Within ML-r2SCAN+rVV10, a single Ge ↔ Se site swap in Ge4Se3 [R-3m] (charge: 0) is found to have an energy cost of swapping two nearby atoms of 1.03 eV. A single Ca ↔ Hf site swap in W3HfCa2O13 [P321] (charge: 0) was studied in ML-r2SCAN, where its energy cost of swapping two nearby atoms equals 1.73 eV. Within ML-r2SCAN, a single Ni ↔ Sr site swap in SrNi [P4/mmm] (charge: 0) is found to have an energy cost of swapping two nearby atoms of 4.05 eV. Within ML-r2SCAN, a single La ↔ Pt site swap in Pt3Mg3La2 [Ima2] (charge: 0) is found to have an energy cost of swapping two nearby atoms of 2.82 eV. Mg and B on each other's sites in YMgB [Cmcm] (charge: 0) was studied in ML-r2SCAN, where its energy cost of swapping two nearby atoms equals 2.18 eV. Within ML-r2SCAN, a single Ba ↔ Nd site swap in Ru2NdBa3O9 [P63/mmc] (charge: 0) is found to have an energy cost of swapping two nearby atoms of 2.49 eV. Cd and Mg on each other's sites in Mg4CdS5 [R3m] (charge: 0) was studied in ML-r2SCAN, where its energy cost of swapping two nearby atoms equals -0.23 eV. A single Co ↔ Ge site swap in Co2Ge [Pnma] (charge: 0) was studied in ML-r2SCAN, where its energy cost of swapping two nearby atoms equals 1.13 eV. A single Sc ↔ Sn site swap in Sn2Sc2O7 [Fd-3m] (charge: 0) was studied in ML-r2SCAN, where its energy cost of swapping two nearby atoms equals 1.68 eV. Within ML-r2SCAN, a single Cu ↔ La site swap in CuLaPF [P4/nmm] (charge: 0) is found to have an energy cost of swapping two nearby atoms of 6.52 eV. Si and Rb on each other's sites in Rb2SiP2 [Ibam] (charge: 0) was studied in ML-r2SCAN+rVV10, where its energy cost of swapping two nearby atoms equals 4.38 eV. Within ML-r2SCAN, a single Cl ↔ Mg site swap in MgCl2O8 [P21/c] (charge: 0) is found to have an energy cost of swapping two nearby atoms of 4.74 eV. Within ML-r2SCAN, Pu and N on each other's sites in Mg2PuN3 [Pnma] (charge: 0) is found to have an energy cost of swapping two nearby atoms of 8.38 eV. Within ML-r2SCAN+rVV10, a single Sb ↔ Bi site swap in BiSb3S6 [P21/m] (charge: 0) is found to have an energy cost of swapping two nearby atoms of 0.06 eV. A single Sc ↔ W site swap in WSc6O12 [R-3] (charge: 0) was studied in ML-r2SCAN, where its energy cost of swapping two nearby atoms equals 1.43 eV. Within ML-r2SCAN, a single Co ↔ Ta site swap in TaCo [Pm-3m] (charge: 0) is found to have an energy cost of swapping two nearby atoms of 2.07 eV. Fe and Co on each other's sites in Hf2FeCo2 [Immm] (charge: 0) was studied in ML-r2SCAN, where its energy cost of swapping two nearby atoms equals 0.05 eV. A single Cu ↔ Mn site swap in AgCu2Mn [Fm-3m] (charge: 0) was studied in ML-r2SCAN, where its energy cost of swapping two nearby atoms equals -0.06 eV. Within ML-r2SCAN, Ca and Rh on each other's sites in Ca2RhSi [Cc] (charge: 0) is found to have an energy cost of swapping two nearby atoms of 2.49 eV. Within ML-r2SCAN, a single N ↔ K site swap in K3Sb2N2O6F7 [C2/m] (charge: 0) is found to have an energy cost of swapping two nearby atoms of 3.89 eV. Within ML-r2SCAN, a single V ↔ Mn site swap in Mn4V2GeSi [P4/mmm] (charge: 0) is found to have an energy cost of swapping two nearby atoms of 0.10 eV. Within ML-r2SCAN, a single As ↔ V site swap in VZrAs [P-62m] (charge: 0) is found to have an energy cost of swapping two nearby atoms of 3.00 eV. A single Ca ↔ Ge site swap in Ca2Ge3O8 [C2221] (charge: 0) was studied in ML-r2SCAN, where its energy cost of swapping two nearby atoms equals 3.63 eV. Within ML-r2SCAN, a single W ↔ Pd site swap in W2Pd2Sr [I4/mmm] (charge: 0) is found to have an energy cost of swapping two nearby atoms of 2.29 eV.